## MgYIO6 (#149)
an ML model of an optimally tuned hybrid with spin-orbit coupling results
predicted band gap: 5.74 eV

## K2NaInBr6 (P21/c)
ML-HSE06 results
predicted band gap: 3.89 eV

## Mg6Ti3C2O7 (#164)
ML-HSE06 results
predicted band gap: 0.00 eV

## BaCuSnSe3 (P21/m)
ML-HSE06 results
predicted band gap: 0.00 eV

## Pr5GaAs4 (#63)
ML-HSE06 results
remark: 4f levels left out
predicted band gap: 0.00 eV

## LaCdAsO (#4)
ML-G0W0 with spin-orbit coupling results
predicted band gap: 1.80 eV

## Be2NiAl2GeO8 (#11)
ML-HSE06 results
predicted band gap: 5.28 eV

## Sr3WO6 (tristrontium tungstate) (#64)
ML-HSE06 results
predicted band gap: 4.32 eV

## Mg32Ti2CuO37 (Pm-3m)
ML-HSE06 results
predicted band gap: 3.17 eV

## AgBiSF2 (#63)
ML-HSE06 results
predicted band gap: 2.81 eV

## Sc6MgSe4(PSe4)4 (#2)
ML-HSE06 results
predicted band gap: 1.97 eV

## SrRh2Si9 (#15)
ML-G₀W₀@HSE06 with spin-orbit coupling results
predicted band gap: 0.33 eV